Estimates, from a fitted model

ML-estimated volume per atom [Å³ per atom]:
Al12Ca3Mn4 (space group P63/mmc) is 17.31
Ga3NaP6Rb8 is 31.3
Ti2H12C9O is 9.44
Nb2O7Se is 13.84
NO4S9Sn3Zn3 is 22.7
AgCr4IrO14 is 14.09
BiCs2KMo3O12 is 18.56
MgAg8S5 (space group P21/m) is 19.48
Ba2Cu3O6Sr is 15.19
Al4O12Sc3Yb is 9.76
K2Sr2Ga2GeO8 is 15.82
ClCoH4Na2O4 is 11.39
Ag3CsO2 is 23.2
HfGaRu is 16.28
Dy2GaPd2 is 20.4
FInO10Rb2Si4 is 14.90
CsS3Br3F4 (space group P31c) is 25.3
Cu7EuRb3Te6 (space group C2/m) is 26.7
Hf0.4Y1.6PbC (space group P63/mmc) is 21.5
C2Cs2O2Sr is 23.6
Gd2CaO4 is 14.41
BaAg2SiO4 (space group Pc) is 15.03
GdKNaO5Ta (space group P4/nmm) is 14.89
MgHgO2 is 13.09
CoF6Na2 is 12.61
BiMgNaO3 is 13.78
Tb10Al3Ge7 is 23.0
InAsH5CO7 is 10.62
Fe4Sc17Si6Yb5 is 20.9
CsLiSe is 29.4
NbAlAg3RhO7 is 12.15
BaH2O8Ti3 is 11.35